Estimates for ideal, clean interfaces

{"compound": "Cmcm VB(010) on Fd-3m C(110)", "method": "estimated r2SCAN+rVV10", "remark": "this method failed a lab check: work of separation", "work of separation [J m⁻²]": 5.4}